According to ML-r2SCAN meta-GGA, MgTi4NbV8Rh2 [R3m, no. 160] has a cohesive energy with spin-orbit coupling of 4.84 eV/atom.

At the ML-r2SCAN meta-GGA level, HfNb3Ni2 [P4mm, no. 99] shows a cohesive energy with spin-orbit coupling of 5.85 eV/atom.

According to ML-r2SCAN+rVV10, Cs3P2 [C2/c, no. 15] has a cohesive energy with spin-orbit coupling of 2.45 eV/atom.

According to ML-r2SCAN meta-GGA, Ca2RuIr9 [R-3m] has a cohesive energy with spin-orbit coupling of 5.88 eV/atom.

According to ML-r2SCAN meta-GGA, Hf2Y3O4 [P-3m1, no. 164] has a cohesive energy with spin-orbit coupling of 6.65 eV/atom.

At the ML-r2SCAN meta-GGA level, Pt6As2P [C2/m, no. 12] shows a cohesive energy with spin-orbit coupling of 4.72 eV/atom.

At the ML-r2SCAN meta-GGA level, Ag2P3 [C2/m] shows a cohesive energy with spin-orbit coupling of 3.24 eV/atom.

At the ML-r2SCAN meta-GGA level, Hf8Ir2Pd3Pt [Cm, no. 8] shows a cohesive energy with spin-orbit coupling of 6.40 eV/atom.

At the ML-r2SCAN meta-GGA level, HfNbPd4 [F-43m, no. 216] shows a cohesive energy with spin-orbit coupling of 5.31 eV/atom.

According to ML-r2SCAN meta-GGA, Rb3Bi2(AsO4)3 [C2/c, no. 15] has a cohesive energy with spin-orbit coupling of 3.98 eV/atom.

According to ML-r2SCAN meta-GGA, MgPd3Cu2 [P-3m1, no. 164] has a cohesive energy with spin-orbit coupling of 4.03 eV/atom.

At the ML-r2SCAN meta-GGA level, Mg4Ag3Au [R-3m] shows a cohesive energy with spin-orbit coupling of 2.75 eV/atom.